Machine-learning estimates, not calculations

We ran ML-predicted HSE06 on Niᵢ–Coᵢ in monoclinic hafnium oxide (space group P2₁/c) (remark: shallow levels aren't counted) and found that its ε(-/2-) − Ev is 5.5 eV. We ran ML-HSE06 on Y_C–N_C in 4H-silicon carbide (space group P6₃mc) and found that its pairing energy ((N_C–Y_C)[+] from N_C[+] + Y_C[0], > 0 is attractive) is 0.66 eV. We ran ML-estimated HSE06 on Fe_Al–C_O in sapphire (alumina) and found that its pairing energy (neutral pair from neutral constituents, > 0 is attractive) is 1.19 eV. When As on N's site next to interstitial N in wurtzite AlN (space group P63mc) is calculated with ML-estimated HSE06, the pairing energy (Fermi energy at mid-gap, > 0 is attractive) is 0.53 eV.